Estimated by a model fitted to DFT

Calculations on I on O's site next to P on Zr's site in HfZrO4 (Pc) (an ordered alloy) with ML-HSE06 yield a binding energy of the complex (I_O^••• + P_Zr^• → (I_O-P_Zr)^••••, energy released on pairing) of 1.22 eV.
Calculations on the niobium-scandium pair (NbAl–ScAl) in alpha-Al2O3 (#167) with ML-estimated HSE06 yield a binding energy of the complex (Nb_Al′′ + Sc_Al^× → (Nb_Al-Sc_Al)′′, energy released on pairing) of 0.97 eV.
Calculations on the silver-copper pair (Ag_B–Cu_i) in BN (#216) with ML-HSE06 yield a binding energy of the complex (Ag_B^× + Cu_i^•• → (Ag_B-Cu_i)^••, energy released on pairing) of 1.22 eV.
Calculations on Zr_i migration in GaSb (#216) (zinc-blende, charge state +1) with ML-HSE06 yield a migration barrier of 1.75 eV.
Calculations on the vacancy-hydrogen pair (Va_Si–H_i) in alpha-quartz SiO2 (#154) with surrogate HSE06 yield a binding energy of the complex (Va_Si′′ + H_i′ → (Va_Si-H_i)′′′, energy released on pairing) of 4.68 eV.
With ML-estimated HSE06, we obtain for a sulfur atom occupying a nitrogen lattice site paired with a vanadium interstitial in wurtzite GaN (#186) a binding energy of the complex (S_N^• + vanadium_i^•• → (S_N-vanadium_i)^•••, energy released on pairing) of -1.17 eV.
Calculations on the fluorine-manganese pair (FO–MnSc) in cubic Sc2O3 with surrogate HSE06 (remark: shallow levels aren't counted) yield a (3+/2+) charge transition level below the CBM of 5.28 eV.
Calculations on the chlorine-phosphorus pair (ClC–PC) in cubic diamond (C) with estimated HSE06 (remark: shallow levels aren't counted) yield a (1−/2−) charge transition level above the VBM of 4.74 eV.
Calculations on Re on Ti's site next to interstitial Cu in tetragonal SrTiO3 (I4/mcm) with ML-HSE06 yield a binding energy of the complex (Re_Ti^••• + Cu_i^•• → (Re_Ti-Cu_i)^•••••, energy released on pairing) of -0.18 eV.
With surrogate HSE06, we obtain for Ag on In's site next to Zr on In's site in bixbyite In2O3 (Ia-3) (remark: shallow levels aren't counted) a (2+/1+) charge transition level below the CBM of 2.39 eV.
Calculations on As on Mg's site next to Ga on Mg's site in MgO (Fm-3m) with ML-predicted HSE06 (remark: shallow levels aren't counted) yield a (0/1−) charge transition level above the VBM of 5.68 eV.
With surrogate HSE06, we obtain for the germanium-oxygen pair (GeGa–OGa) in β-Ga2O3 (remark: shallow levels aren't counted) a (0/1−) charge transition level above the VBM of 3.57 eV.